These calculated values have been blurred a little, so none is exact

formula  space group  case  theory  remark  result
monoclinic ZrO2  -  single F interstitial with the N_O substitutional defect as its nearest neighbour  approximate HSE06  N_O–F_i(+3) can rearrange into a lower defect; the host may rearrange around N_O–F_i(+3); N_O–F_i(0) can rearrange into a lower defect; N_O–F_i can rearrange into a lower defect  +3/0 level below the conduction band minimum 3.46 eV
bixbyite Y2O3  -  Zr interstitial, q = +4  approximate r2SCAN  r2SCAN's barrier changed by -0.51 eV from the smaller supercell to the larger, so it may not be converged in the cell's size; In r2SCAN a form with the displaced host atom further from the guest, or the host further rearranged, lies up to 0.5 eV below the lowest compact form  migration barrier (in all three dimensions) 1.45 eV
rock-salt MgO  -  interstitial Li, q = +1  approximate r2SCAN  -  rate-limiting migration barrier (in all three dimensions) 1.2 eV
quartz (SiO2)  P3221  Ga_Si-Li_i pair  approximate HSE06  Ga_Si–Li_i can rearrange into a lower defect  binding energy of the neutral pair 7.58 eV
α-Al2O3  -  Y on Al's site next to a vacancy of O  approximate HSE06  -  pair binding energy (Y_Al(0) + v_O(0) → Y_Al–v_O(0)) 0.93 eV
LaAlO3  -  0 state of interstitial Si, rhombohedral  approximate r2SCAN  r2SCAN's barrier changed by -0.34 eV from the smaller supercell to the larger, so it may not be converged in the cell's size  hopping barrier for long-range diffusion (in all three dimensions) 1.13 eV
HfSiO4  I41/amd  complex of substitutional F on the O sublattice and P at a Si site  approximate HSE06  -  thermodynamic +2/0 level above the valence band 4.09 eV
orthorhombic Si2N2O  -  nearest-neighbour pair of O on the N sublattice and F on the O sublattice  approximate HSE06  -  transition level below conduction band (0/-2) 1.46 eV
Hf0.5Zr0.5O2 in hafnia's polar orthorhombic form, with Hf and Zr in alternate (001) planes  -  interstitial N atoms carrying total charge -3  approximate r2SCAN  -  migration barrier (along [1 0 0]) 1.03 eV
BN  F-43m  substitutional La on the B sublattice diffusing with a B vacancy with charge -3, zinc-blende  approximate r2SCAN  -  migration barrier (in all three dimensions) 4.94 eV
4H-SiC  -  Sc on the Si sublattice next to a single C interstitial  approximate HSE06  -  pair binding energy for a Fermi level at mid-gap 1.04 eV
B4 ZnO  -  Ag-on-Zn substitution paired with a single S atom replacing O at nearest-neighbour distance  approximate HSE06  -  0/-1 thermodynamic level (from VBM) 1.27 eV
BAs  -  Al interstitial in the +3 charge state, zinc-blende  approximate r2SCAN  -  migration barrier (in all three dimensions) 2.38 eV
β-Ga2O3  C2/m  F on O's site next to Li on Ga's site  approximate HSE06  -  transition level above valence band (+1/0) 0.97 eV
diamond-cubic Ge  Fd-3m  nearest-neighbour pair of the As-on-Ge substitution and the As-on-Ge substitution  approximate HSE06  -  thermodynamic charge transition level (+1/0) from the valence band 0.43 eV
InP  F-43m  migration of interstitial boron, zinc-blende, charge +1  approximate HSE06  -  diffusion barrier (in all three dimensions) 1.4 eV